| crystal | space group | method | resistivity times mean free path [×10⁻¹⁶ Ω m²] |
|---|---|---|---|
| Ga<sub>2</sub>Au<sub>9</sub>Sr<sub>3</sub> | Immm, No. 71 | ML-DFT (r2SCAN) | 20 |
| Ni<sub>6</sub>IrSi | P-6m2, No. 187 | ML-DFT (r2SCAN) | 10 |
| NiZr<sub>5</sub>Sb<sub>3</sub> | P6<sub>3</sub>/mcm, No. 193 | ML-DFT (r2SCAN) | 21 |
| Al<sub>2</sub>PtYSi | I4mm, No. 107 | ML-DFT (r2SCAN) | 22 |
| Pt<sub>4</sub>Ce<sub>3</sub>Ge<sub>2</sub> | C2/m, No. 12 | ML-DFT (r2SCAN) | 26 |
| Zn<sub>3</sub>Ni<sub>2</sub>Y<sub>3</sub> | P-62m, No. 189 | ML-DFT (r2SCAN) | 15 |
| Rh<sub>3</sub>Co<sub>2</sub>Ca | P6/mmm, No. 191 | ML-DFT (r2SCAN) | 10 |
| Mn<sub>2</sub>BaS<sub>4</sub> | C2/m, No. 12 | ML-DFT (r2SCAN) | 55 |
| CoSc<sub>2</sub>Hf<sub>15</sub>Y<sub>9</sub>P<sub>25</sub> | P4/mmm, No. 123 | ML-DFT (r2SCAN) | 22 |
| InPtCoTi | F-43m, No. 216 | ML-DFT (r2SCAN) | 45 |
| NiAu<sub>2</sub>Si<sub>3</sub> | Fmmm, No. 69 | ML-DFT (r2SCAN) | 17 |
| CuTa<sub>5</sub> | Cmmm, No. 65 | ML-DFT (r2SCAN) | 9 |
| NbZrHfN<sub>2</sub> | Pm, No. 6 | ML-DFT (r2SCAN) | 15 |
| Ni<sub>12</sub>AlZr<sub>7</sub>As<sub>8</sub> | P4/m, No. 83 | ML-DFT (r2SCAN) | 30 |
| Au<sub>4</sub>RhPt<sub>2</sub>AgBa<sub>2</sub> | P-4m2, No. 115 | ML-DFT (r2SCAN) | 29 |
| PdBa<sub>3</sub>Ca<sub>6</sub> | P2<sub>1</sub>/m, No. 11 | ML-DFT (r2SCAN) | 56 |
| In<sub>2</sub>Ni<sub>9</sub>Er | P4/mbm, No. 127 | ML-DFT (r2SCAN) | 14 |
| Mg<sub>2</sub>Ir<sub>3</sub>Y | Cmm2, No. 35 | ML-DFT (r2SCAN) | 18 |
| TmBOsPdRh | P4/mmm, No. 123 | ML-DFT (r2SCAN) | 13 |
| Pt5GaAl2 | Pbam | ML-DFT (r2SCAN) | 19 |
| ordered PuS<sub>0.5</sub>Se<sub>1.5</sub> | P-3m1, No. 164 | ML-r2SCAN+rVV10 | 72 |
| TlIr<sub>2</sub>Sm<sub>5</sub> | I4/mcm, No. 140 | ML-DFT (r2SCAN) | 26 |
| TiNiP | Pnma | ML-DFT (r2SCAN) | 19 |
| GaIn<sub>2</sub>Pd<sub>8</sub> | P-1, No. 2 | ML-DFT (r2SCAN) | 13 |
| AlZnMg<sub>2</sub> | P2<sub>1</sub>/m, No. 11 | ML-DFT (r2SCAN) | 12 |
| Al<sub>4</sub>MgLa<sub>5</sub> | P4/mmm, No. 123 | ML-DFT (r2SCAN) | 31 |
| V<sub>36</sub>Ge<sub>9</sub>As<sub>2</sub>P<sub>5</sub> | P-1, No. 2 | ML-DFT (r2SCAN) | 24 |
| CuEu<sub>2</sub>SrO<sub>6</sub> | P-3c1, No. 165 | ML-DFT (r2SCAN) | 51 |
| TlMg<sub>3</sub>Ba<sub>3</sub>Te<sub>6</sub>S<sub>13</sub> | I-42m, No. 121 | ML-DFT (r2SCAN) | 59 |
| NbP<sub>6</sub>Te<sub>2</sub> | I4mm, No. 107 | ML-DFT (r2SCAN) | 38 |
| IrCaBa<sub>2</sub> | Immm, No. 71 | ML-r2SCAN+rVV10 | 36 |
| Ni<sub>2</sub>MgSc | Fm-3m, No. 225 | ML-DFT (r2SCAN) | 8 |